{"compound": "PtSnSe", "space_group": "#2", "method": "ML-r²SCAN", "h⁺ polaron eff. mass [m_e]": 0.335}
{"compound": "Mg3Zn12Co4Sn9", "space_group": "#12", "method": "ML-r²SCAN", "wavelength of the dip in reflectivity [nm]": 538}